Machine-learning estimates, not calculations

compound  symmetry  system  functional  remark  result
ZrSiO4  I41/amd  migration of the C_O–V_O pair, zircon-type, q = 0  ML-r2SCAN meta-GGA  -  migration barrier 2.27 eV
ZnO  P63mc  Ni migration by the vacancy mechanism, wurtzite, on Zn's site, paired with a vacancy of Zn, charge 0  surrogate r2SCAN meta-GGA  -  migration barrier 1.37 eV
α-quartz SiO2  P3221  oxygen-site vacancy paired with copper in an interstitial position  surrogate HSE06 hybrid DFT  -  binding energy E_b ((V_O–Cu_i)^{•} formed from V_O^{×} + Cu_i^{•}, positive if bound) 0.85 eV
SiC  F-43m  Ta migration by the interstitial mechanism, 3C, charge +2  estimated r2SCAN meta-GGA  -  migration barrier 1.9 eV
c-In2O3  -  barium substitutional on indium paired with hydrogen in an interstitial position  estimated HSE06 hybrid DFT  shallow levels aren't counted  (+1/0) CTL above the VBM 0.52 eV
HfO2  P21/c  Ag_i diffusion, monoclinic, q = 0  surrogate r2SCAN meta-GGA  -  migration barrier 2.07 eV
Sc2O3  Ia-3  W_i diffusion, bixbyite, q = +3  surrogate HSE06 hybrid DFT  -  migration barrier 2.42 eV
h-BN  P63/mmc  manganese substitutional on boron paired with a zinc substitutional on boron  ML-predicted HSE06 hybrid DFT  -  binding energy E_b ((Mn_B–Zn_B)^{•} formed from Mn_B^{•} + Zn_B^{×}, positive if bound) 1.69 eV
α-Al2O3  R-3c  calcium substitutional on aluminum paired with a rhenium substitutional on aluminum  ML-predicted HSE06 hybrid DFT  -  binding energy E_b ((Ca_Al–Re_Al)^{••} formed from Ca_Al′ + Re_Al^{•••}, positive if bound) 1.48 eV
WS2  P63/mmc  As_i diffusion, bulk 2H, q = -1  estimated HSE06 hybrid DFT  -  migration barrier 1.04 eV
Y2O3  Ia-3  migration of the Cd_Y–V_Y pair, bixbyite, q = -4  ML-estimated r2SCAN meta-GGA  -  migration barrier 2.33 eV
diamond-cubic Ge  -  substitutional calcium impurity paired with a substitutional tin impurity  surrogate HSE06 hybrid DFT  -  binding energy E_b (E_F at the CBM, positive if bound) -0.14 eV